melt-quenched amorphous Ga₀.₈₅Sc₀.₁₅O₁.₀₄N₀.₃₁
functional: ML-r2SCAN
remark: a learned potential made the glass
predicted gap with tail states: 2.62 eV